formula; space group; functional; hole effective mass mh* [m_0]
La2SiO4(CO3); P-1; ML-r²SCAN; 3.9
Rh2 S4 Sr1; Pnma; ML-r²SCAN; 2.15